{"formula": "In₂Ge₂O₇", "sg": "Fd3̄m, no. 227", "case": "N atom occupying an O lattice site (N_{O}), Δμ at the growth limit of lowest defect ΔHf", "xc": "ML-r2SCAN with HSE06 band edges", "remark": "further charges may be stable", "formation energy with the Fermi level at midgap [eV]": 2.87}
{"formula": "Cd₃Zn₂TeSe₄", "sg": "Imm2, no. 44", "case": "Li atom occupying a Cd lattice site (Li_{Cd}), Δμ at the growth limit of lowest defect ΔHf", "xc": "ML-r2SCAN+rVV10 with HSE06 band edges", "remark": "further charges may be stable", "formation energy with the Fermi level at midgap [eV]": 0.14}
{"formula": "BaGa₂O₄", "sg": "P2₁/c, no. 14", "case": "native Ga interstitial (Gaᵢ), Δμ at the growth limit of lowest defect ΔHf", "xc": "ML-r2SCAN with HSE06 band edges", "remark": "further charges may be stable", "formation energy with the Fermi level at midgap [eV]": 0.24}
{"formula": "YSbO4", "sg": "P2/c", "case": "interstitial Sb, in the growth that favours it most", "xc": "ML-r2SCAN with HSE06 band edges", "remark": "further charges may be stable", "formation energy with the Fermi level at midgap [eV]": 3.28}
{"formula": "MgZnSn₂As₄", "sg": "I4̄, no. 82", "case": "Fe atom occupying a Sn lattice site (Fe_{Sn})", "xc": "an ML model of the study of a defect (r2SCAN+rVV10, against HSE06's band edges)", "remark": "further charges may be stable", "ΔHf of the defect at EF = E_VBM + Eg/2 in its most favorable growth limit [eV]": 1.58}
{"formula": "Ag2CdSnS4", "sg": "I-42m", "case": "Cd vacancy, in the growth that favours it most", "xc": "ML-r2SCAN with HSE06 band edges", "remark": "further charges may be stable", "formation energy with the Fermi level at midgap [eV]": 1.54}
{"formula": "AlFeTeO₅", "sg": "Aem2, no. 39", "case": "native Te interstitial (Teᵢ), Δμ at the growth limit of lowest defect ΔHf", "xc": "ML-r2SCAN+rVV10 with HSE06 band edges", "remark": "further charges may be stable", "formation energy with the Fermi level at midgap [eV]": 3.47}
{"formula": "Ti₃SnO₈", "sg": "P2, no. 3", "case": "Al interstitial defect (Alᵢ)", "xc": "an ML model of the study of a defect (r2SCAN, against HSE06's band edges)", "remark": "further charges may be stable", "ΔHf of the defect at EF = E_VBM + Eg/2 in its most favorable growth limit [eV]": -2.18}
{"formula": "Pb4HfMn3O12", "sg": "I4mm", "case": "O vacancy, in the growth that favours it most", "xc": "ML-r2SCAN with HSE06 band edges", "remark": "further charges may be stable", "formation energy with the Fermi level at midgap [eV]": 0.54}
{"formula": "CuZn₂AlTe₄", "sg": "I4̄2m, no. 121", "case": "Si atom occupying an Al lattice site (Si_{Al}), Δμ at the growth limit of lowest defect ΔHf", "xc": "ML-r2SCAN+rVV10 with HSE06 band edges", "remark": "further charges may be stable", "formation energy with the Fermi level at midgap [eV]": 0.98}
{"formula": "BaSr₄Au₂O₈", "sg": "I4/mmm, no. 139", "case": "Nd atom occupying a Ba lattice site (Nd_{Ba}), Δμ at the growth limit of lowest defect ΔHf", "xc": "ML-r2SCAN with HSE06 band edges", "remark": "further charges may be stable", "formation energy with the Fermi level at midgap [eV]": 0.91}
{"formula": "HgS", "sg": "P3₂21, no. 154", "case": "N atom occupying a S lattice site (N_{S}), Δμ at the growth limit of lowest defect ΔHf", "xc": "ML-r2SCAN+rVV10 with HSE06 band edges", "remark": "further charges may be stable", "formation energy with the Fermi level at midgap [eV]": 3.79}
{"formula": "AgMg2InTe4", "sg": "I-42m", "case": "Tm on Mg's site, in the growth that favours it most", "xc": "ML-r2SCAN+rVV10 with HSE06 band edges", "remark": "further charges may be stable", "formation energy with the Fermi level at midgap [eV]": 1.17}
{"formula": "ordered In₀.₇₅Al₀.₂₅As", "sg": "P4̄3m, no. 215", "case": "H interstitial defect (Hᵢ)", "xc": "an ML model of the study of a defect (r2SCAN+rVV10, against HSE06's band edges)", "remark": "further charges may be stable", "ΔHf of the defect at EF = E_VBM + Eg/2 in its most favorable growth limit [eV]": 1.75}
{"formula": "MgMoO₄", "sg": "C2/m, no. 12", "case": "Cl atom occupying an O lattice site (Cl_{O}), Δμ at the growth limit of lowest defect ΔHf", "xc": "ML-r2SCAN with HSE06 band edges", "remark": "further charges may be stable", "formation energy with the Fermi level at midgap [eV]": 0.80}
{"formula": "Ca₅Ga₂Sb₆", "sg": "Pbam, no. 55", "case": "C atom occupying a Sb lattice site (C_{Sb}), Δμ at the growth limit of lowest defect ΔHf", "xc": "ML-r2SCAN+rVV10 with HSE06 band edges", "remark": "further charges may be stable", "formation energy with the Fermi level at midgap [eV]": 3.11}
{"formula": "MgCdSi2P4", "sg": "I-4", "case": "Li on Mg's site, in the growth that favours it most", "xc": "ML-r2SCAN with HSE06 band edges", "remark": "further charges may be stable", "formation energy with the Fermi level at midgap [eV]": 0.47}
{"formula": "Ba₂GeO₄", "sg": "Pnma, no. 62", "case": "N atom occupying an O lattice site (N_{O}), Δμ at the growth limit of lowest defect ΔHf", "xc": "ML-r2SCAN with HSE06 band edges", "remark": "further charges may be stable", "formation energy with the Fermi level at midgap [eV]": 2.10}
{"formula": "Hg₃Se₂Br₂", "sg": "I2₁3, no. 199", "case": "Na atom occupying a Hg lattice site (Na_{Hg}), Δμ at the growth limit of lowest defect ΔHf", "xc": "ML-r2SCAN+rVV10 with HSE06 band edges", "remark": "further charges may be stable", "formation energy with the Fermi level at midgap [eV]": 0.76}
{"formula": "ordered GaAs₀.₇₅P₀.₂₅", "sg": "P4̄3m, no. 215", "case": "Na atom occupying a Ga lattice site (Na_{Ga}), Δμ at the growth limit of lowest defect ΔHf", "xc": "ML-r2SCAN with HSE06 band edges", "remark": "further charges may be stable", "formation energy with the Fermi level at midgap [eV]": 2.20}
{"formula": "Fe₂OSe₂", "sg": "P2₁/c, no. 14", "case": "Se monovacancy (V_{Se}), Δμ at the growth limit of lowest defect ΔHf", "xc": "ML-r2SCAN with HSE06 band edges", "remark": "further charges may be stable", "formation energy with the Fermi level at midgap [eV]": 1.84}
{"formula": "BaYAgSe₃", "sg": "Cmcm, no. 63", "case": "Er atom occupying an Y lattice site (Er_{Y}), Δμ at the growth limit of lowest defect ΔHf", "xc": "ML-r2SCAN+rVV10 with HSE06 band edges", "remark": "further charges may be stable", "formation energy with the Fermi level at midgap [eV]": 0.05}
{"formula": "Bi₂(SeO₃)₃", "sg": "P2₁/c, no. 14", "case": "Sn atom occupying a Bi lattice site (Sn_{Bi}), Δμ at the growth limit of lowest defect ΔHf", "xc": "ML-r2SCAN with HSE06 band edges", "remark": "further charges may be stable", "formation energy with the Fermi level at midgap [eV]": 1.53}
{"formula": "anti-bixbyite Mg₃N₂", "case": "Nd atom occupying a Mg lattice site (Nd_{Mg}), Δμ at the growth limit of lowest defect ΔHf", "xc": "ML-r2SCAN with HSE06 band edges", "remark": "further charges may be stable", "formation energy with the Fermi level at midgap [eV]": 0.86}